Machine-learning estimates, not calculations

rutile tin dioxide (P42/mnm), defect pair of a Sc atom occupying a Sn lattice site and an Al atom occupying a Sn lattice site (Sc_Sn–Al_Sn) by ML-estimated hybrid DFT (HSE06) => binding energy (positive if they attract) (Fermi level at the conduction band's bottom) -0.35 eV
monoclinic HfO2 (P21/c), Al on Hf's site next to interstitial Mn by estimated hybrid DFT (HSE06) => binding energy (positive if they attract) (Al_Hf(-1) + Mn_i(0) → Al_Hf–Mn_i(-1)) 0.75 eV
cubic Y2O3 (Ia-3), vacancy of O next to interstitial Na by ML-predicted hybrid DFT (HSE06) => binding energy (positive if they attract) (v_O(-1) + Na_i(0) → v_O–Na_i(-1)) 0.85 eV
silicon, Sn diffusing interstitially, q=-1 by surrogate hybrid DFT (HSE06) => migration barrier 0.95 eV
gallium arsenide, defect pair of an O atom occupying an As lattice site and a Mn atom occupying a Ga lattice site (O_As–Mn_Ga) by ML-estimated hybrid DFT (HSE06) (remark: shallow levels aren't counted) => transition level below conduction band (0/-1) 0.1 eV
ceria (CeO2) (Fm-3m), defect pair of a Zr atom occupying a Ce lattice site and a C atom occupying a Ce lattice site (Zr_Ce–C_Ce) by ML-predicted hybrid DFT (HSE06) => binding energy (positive if they attract) (C_Ce(+1) + Zr_Ce(0) → C_Ce–Zr_Ce(+1)) 0.58 eV
monoclinic ordered Hf0.5Zr0.5O2 (Pc), defect pair of a Sc atom occupying a Hf lattice site and a Cu atom occupying a Hf lattice site (Sc_Hf–Cu_Hf), ordered alloy structure by ML-estimated hybrid DFT (HSE06) (remark: shallow levels aren't counted) => transition level above valence band (-1/-2) 1.37 eV
diamond-cubic Ge (Fd-3m), Cl on Ge's site next to a vacancy of Ge by ML-hybrid DFT (HSE06) => binding energy (positive if they attract) (between neutral defects) 3.61 eV
hexagonal boron nitride, Co diffusing interstitially, q=-1 by estimated hybrid DFT (HSE06) => migration barrier 0.22 eV
CuAu-type In0.5Ga0.5As, defect pair of a Zn atom occupying a Ga lattice site and a Ta atom occupying an In lattice site (Zn_Ga–Ta_In), ordered alloy structure by surrogate hybrid DFT (HSE06) => binding energy (positive if they attract) (between neutral defects) 0.91 eV
zinc-blende ZnS (F-43m), vacancy of S next to interstitial Mn by estimated hybrid DFT (HSE06) (remark: shallow levels aren't counted) => transition level above valence band (0/-1) 2.49 eV
α-alumina, defect pair of an Y atom occupying an Al lattice site and a Sn atom occupying an Al lattice site (Y_Al–Sn_Al) by estimated hybrid DFT (HSE06) (remark: shallow levels aren't counted) => transition level below conduction band (+1/-1) 2.38 eV